These calculated values have been blurred a little, so none is exact

Task: estimate the approximate DFT-HSE06 result for the Al$_{Si}$–Li$_{i}$ pair in diamond cubic Si (space group Fd$\bar{3}$m).
Answer: binding energy E$_b$ for Fermi level at the conduction band minimum (positive if bound) 0.42 eV

Task: estimate the approximate DFT-HSE06 result for the Zr$_{Y}$–V$_{O}$ pair in cubic Y$_2$O$_3$ (space group Ia$\bar{3}$) (remark: at or just beyond a band edge in HSE06).
Answer: transition level ε(2−/3−) measured from the VBM 6.12 eV